Output of a DFT surrogate (not first-principles results).

compound & symmetry & case & method & result \\
\hline
Y2Ga & Pnma & (012) surface & ML-r²SCAN+rVV10 & specific surface energy 1.33 J/m^2 \\
Cs$_{6}$Si$_{3}$Ni$_{3}$Te$_{4}$S$_{8}$ & P3, trigonal & - & ML-r²SCAN+rVV10 & average LTC at 300 K excluding isotope scattering, from r2SCAN Boltzmann transport calculations 0.48 W/(m K) \\